Estimated by a model fitted to DFT

According to ML-predicted r2SCAN+rVV10, Fd-3m SrPd2(100) on P42/nmc HfO2(001) (remark: this method failed a lab check: work of separation) has a work of separation (WoS) of 1.25 J m-2.
At the ML-predicted r2SCAN+rVV10 level, the P2/c ScTaO₄(110)/Fd3̄m La₂Sn₂O₇(100) interface shows a work of separation (WoS) of 1.36 J m-2.
According to ML-predicted r2SCAN+rVV10, the P6₃/mmc Co(0001)/P4/nmm SrTiN₂(001) interface (remark: this method failed a lab check: work of separation) has a work of separation (WoS) of 1.09 J m-2.
At the ML-predicted r2SCAN+rVV10 level, P63/mmc AuSn(10-11) on I41/amd YSi2(103) shows a work of separation (WoS) of 1.5 J m-2.
According to ML-predicted r2SCAN+rVV10, the Pm3̄m TiTc(100)/Im3̄m Cs(100) interface has a work of separation (WoS) of 1.02 J m-2.
At the ML-predicted r2SCAN+rVV10 level, the P3̄m1 SnS₂(0001)/Fm3̄m CaTe(100) interface shows a work of separation (WoS) of 0.32 J m-2.
According to ML-predicted r2SCAN+rVV10, the P6₃/mmc K₃Sb(0001)/R3̄m RbDyO₂(0001) interface has a work of separation (WoS) of 0.58 J m-2.
According to ML-predicted r2SCAN+rVV10, P63/mmc Ta2AlC(0001) on P-6m2 WC(10-11) has a work of separation (WoS) of 5.66 J m-2.
At the ML-predicted r2SCAN+rVV10 level, the P3̄m1 Zr₅Te₆(112̄0)/P4₂/mnm MoO₂(001) interface shows a work of separation (WoS) of 2.25 J m-2.
At the ML-predicted r2SCAN+rVV10 level, the P3̄m1 Co₂AlSi₂(011̄1)/Pm3̄m TiRu(111) interface shows a work of separation (WoS) of 4.26 J m-2.
At the ML-predicted r2SCAN+rVV10 level, the I4/mmm Pt₂Si(101)/P3̄m1 CaZn₂As₂(101̄1) interface (remark: this method failed a lab check: work of separation) shows a work of separation (WoS) of 1.42 J m-2.
At the ML-predicted r2SCAN+rVV10 level, the Pm3̄m SrTl(111)/I4/mcm TiSb₂(112) interface shows a work of separation (WoS) of 1.52 J m-2.
At the ML-predicted r2SCAN+rVV10 level, the P6₃/mmc CuAlO₂(101̄0)/Pa3̄ FeS₂(100) interface shows a work of separation (WoS) of 0.45 J m-2.
At the ML-predicted r2SCAN+rVV10 level, the I4/mcm TiSb₂(101)/P4/mmm TiAl(110) interface shows a work of separation (WoS) of 2.28 J m-2.
At the ML-predicted r2SCAN+rVV10 level, the Pm3̄m Ba₃SnO(111)/P3̄m1 Nd₂O₃(0001) interface (remark: this method failed a lab check: work of separation) shows a work of separation (WoS) of 1.2 J m-2.
At the ML-predicted r2SCAN+rVV10 level, I41/a HfGeO4(001) on P-3m1 La2O2Se(0001) shows a work of separation (WoS) of 2.07 J m-2.
At the ML-predicted r2SCAN+rVV10 level, the F4̄3m CdTe(110)/P4₂/mnm MgF₂(110) interface shows a work of separation (WoS) of 0.54 J m-2.
According to ML-predicted r2SCAN+rVV10, the Pm3̄m YB₆(111)/Fm3̄m Fe₃Al(110) interface has a work of separation (WoS) of 2.88 J m-2.
At the ML-predicted r2SCAN+rVV10 level, the P4/nmm NdOCl(001)/Pm3̄m TlBr(110) interface shows a work of separation (WoS) of 0.28 J m-2.
At the ML-predicted r2SCAN+rVV10 level, P63/mmc Ti(0001) on Pm-3m Ni3Si(111) shows a work of separation (WoS) of 5.16 J m-2.
At the ML-predicted r2SCAN+rVV10 level, R-3m MoB2(10-14) on P4/mmm TiAl(001) shows a work of separation (WoS) of 5.53 J m-2.
At the ML-predicted r2SCAN+rVV10 level, R-3 ZnSnF6(01-12) on Cmcm InPO4(011) shows a work of separation (WoS) of 0.99 J m-2.
According to ML-predicted r2SCAN+rVV10, Pm-3m YbHg(110) on Fd-3m LaNi2(110) has a work of separation (WoS) of 2.38 J m-2.
According to ML-predicted r2SCAN+rVV10, P6/mmm LaZn5(10-10) on Pmn21 AgCd2GaS4(100) (remark: this method failed a lab check: work of separation) has a work of separation (WoS) of 1.56 J m-2.
At the ML-predicted r2SCAN+rVV10 level, Bi(0001) on MoSi-ended Mo3Si(001) (A15 structure) (remark: this method has passed no lab check, and failed one on pairs that react) shows an interfacial cleavage energy of 1.5 J m-2.
At the ML-predicted r2SCAN+rVV10 level, the C2/m SrBi₂O₄(100)/I4̄2m Cu₂CdSiTe₄(103) interface shows a work of separation (WoS) of 0.37 J m-2.
According to ML-predicted r2SCAN+rVV10, the I4/mcm Mo₅Si₃(110)/R3̄m BaNiF₆(101̄0) interface (remark: this method failed a lab check: work of separation) has a work of separation (WoS) of 2.72 J m-2.
According to ML-predicted r2SCAN+rVV10, Pt-terminated delafossite-type PtCoO₂(0001) covered by In(101) (remark: this method has passed no lab check, and failed one on pairs that react) has an interfacial cleavage energy of 4.08 J m-2.
According to ML-predicted r2SCAN+rVV10, the Fm3̄m Co(100)/P3̄m1 Pd₃P₂S₈(0001) interface (remark: this method failed a lab check: work of separation) has a work of separation (WoS) of 1.01 J m-2.
According to ML-predicted r2SCAN+rVV10, the Fm3̄m VN(100)/P3̄m1 La₂O₃(0001) interface (remark: this method failed a lab check: work of separation) has a work of separation (WoS) of 0.92 J m-2.
At the ML-predicted r2SCAN+rVV10 level, the Fm3̄m Pd(100)/I4₁/amd Zr₉S₂(001) interface shows a work of separation (WoS) of 5.03 J m-2.
At the ML-predicted r2SCAN+rVV10 level, the Fddd RuGa₂(010)/I4/mmm KrF₂(101) interface shows a work of separation (WoS) of 4.31 J m-2.